A machine-learned model estimated all of the following values to approximate the stated functional; they are not calculations or measurements. Some random noise has been added.

Result for In(101) on HfO2(001) (tetragonal zirconia structure) with a sheet density of 2.1e14 F atoms per cm² trapped beneath the film (remark: not checked against measurements), surrogate r2SCAN level, interfacial work of separation (both surfaces relaxed, impurity retained by the one that binds it more strongly): 0.8 J/m^2.
Evaluating the work of separation after relaxation for a layer of Ag(111) on a substrate of VN(001) (rock salt structure) with 1/3 ML of Si sandwiched between them (remark: this method has passed no lab check, and failed one on pairs that react) with surrogate r²SCAN+rVV10 gives 1.2 J/m^2.
Here the work of separation (relaxed, with the impurity staying on whichever surface gives the lower energy) for an interface holding C at a dose of 5.8e14 cm^-2 between Ir(111) and Si3N4(0001) (α-silicon nitride structure) (remark: this method failed its lab check) is given by surrogate r²SCAN+rVV10 as 2.4 J/m^2.
Q: What is the surrogate r²SCAN+rVV10 relaxed film-substrate work of separation for the interface between W(110) and SrMoO3(110) (cubic perovskite structure) containing 0.67 ML of B (remark: this method has passed no lab check, and failed one on pairs that react)? A: 2.7 J/m^2.
Within the surrogate r²SCAN+rVV10 approximation, the relaxed work of adhesion for the Ir(111)/MoB2(10-14) (rhombohedral MoB2 structure) junction incorporating F at a dose of 2.9e14 cm^-2 (remark: this method has passed no lab check, and failed one on pairs that react) takes the value 2.46 J/m^2.
Property: relaxed separation work; system: Al(111) deposited over 9.1e14 atoms/cm² of S on Si3N4(10-10) (β-silicon nitride structure) (remark: not checked against measurements); surrogate r2SCAN value: 1.53 J/m^2.
The value we adopt for the surrogate r²SCAN+rVV10 work of separation (relaxed separated slabs minus the joined interface, per unit area, with the impurity on its preferred side) of an interface holding 4.4 H atoms per square nanometre between Os(0001) and ZrO2(101) (tetragonal zirconia structure) (remark: this method failed a lab check: a work of adhesion's change between two substrates) is 1.3 J/m^2.
For a system consisting of the Pd(111)-on-TiO2(101) (rutile structure) interface carrying Cl at a coverage of 0.53 ML (remark: this method failed a lab check: a work of adhesion's change between two substrates), the surrogate r²SCAN+rVV10 relaxed adhesion energy (work per area to split the interface, minimized over which surface keeps the impurity) is about 0.4 J/m^2.
The short answer is that the surrogate r2SCAN work of separation for the Tl(0001)/KBr(001) (rock salt structure) stack with Zr impurities at 8.6e14 cm⁻² between the layers (remark: not checked against measurements) is 0.2 J/m^2.
For reference, the surrogate r²SCAN+rVV10 impurity-modified work of separation for Fe(110) deposited over an amount of Cl equivalent to 1/3 ML on RuSi(110) (caesium chloride structure) (remark: this method has passed no lab check, and failed one on pairs that react) is about 0.68 J/m^2.
If surrogate r²SCAN+rVV10 is used for O-terminated PdCoO2(0001) (delafossite structure) covered first with 7.3 atoms/nm² of N and then with Pt(001) (remark: this method has passed no lab check, and failed one on pairs that react), the resulting relaxed separation work is 0.44 J/m^2.
Checked the surrogate r²SCAN+rVV10 relaxed work of adhesion for Cd(0001) on ReB2(10-10) (rhenium diboride structure) with H at 5.6 atoms per nm² between them (remark: this method has passed no lab check, and failed one on pairs that react) and got 1.64 J/m^2.
When an overlayer of Ag(001) on IrO2(100) (rutile structure) with 1.2e15 atoms/cm² of F at the buried interface (remark: this method has passed no lab check, and failed one on pairs that react) is treated with surrogate r²SCAN+rVV10, the impurity-modified work of separation is 2.2 J/m^2.
If you need the relaxed work of separation for the Co(0001)-on-N-terminated MoN(11-20) (δ-MoN structure) interface carrying Mg at an areal density of 4.5 nm^-2 (remark: not checked against measurements), surrogate r2SCAN gives 1.8 J/m^2.
